Estimates, from a fitted model

For each compound: ML-estimated enthalpy of formation from the elements [eV/atom]; ML-estimated thermal conductivity [W/m·K]; ML-estimated Debye temperature [K]; ML-estimated rigidity modulus [GPa]; ML-estimated Young modulus [GPa]
cubic Cd2Fe2O7 [Fd-3m] is -1.22 3.74 466 63 165
Fe1.23Cr0.77O3 is -1.98 8.5 600 79 214
monoclinic Ir4Pt [Cm] is 0.05 79 348 164 415
CdO4Se is -1.09 3.83 308 27.4 71
Bi2O7Si2 is -2.27 2.25 362 44.0 107
Al0.01Zn0.99S is -1.06 16.3 341 32.5 87
Ag2Si is 0.08 35.2 259 32.5 91
CCr3Pt is -0.20 8.5 431 104 265
Ba3I8Li2 is -1.90 0.55 144 10.2 25.4
Cr2Pt2O5 is -1.52 21.0 446 92 232
Al11Yb4 is -0.35 39.3 395 59 138
DyHO2 is -2.90 3.39 395 52 132